Values estimated by a neural network for real and hypothetical materials (not first-principles results)

We ran ML-r2SCAN+U shifted to the HSE06 gap on NaU2O6 (No. 34) and found that its Δn at 589 nm is 0.0241.
We ran ML-r2SCAN on NbNH2 (No. 82) and found that its effective mass of conduction electrons within the a–b plane is 0.61 m0.
We ran ML-r2SCAN on MgW2Ru (No. 216) and found that its magnetization M is 0.001 Bohr magnetons per atom.
We ran ML-r2SCAN on Cs2PdN2 (No. 36) and found that its mean sound speed is 1.57 km/s.
We ran ML-r2SCAN on Nb2Mn5Mo4 (No. 12) and found that its single-crystal elastic constant C44 is 75.1 GPa.
When a hexagonal Zn(0001)/orthorhombic Cs2P3(001) stack is calculated with ML-r2SCAN+rVV10 with HSE06 band edges (remark: this method failed a lab check), the EF − Ev at the interface is -0.06 eV.
When a (111) slab of SrNdGaO4 (No. 14) is calculated with ML-r2SCAN, the filled surface-state position with respect to the VB maximum is 0.409 eV.
We ran ML-r2SCAN on CaGaPd3 (No. 107) and found that its interband imaginary permittivity ε″ at 1 eV is 32.2.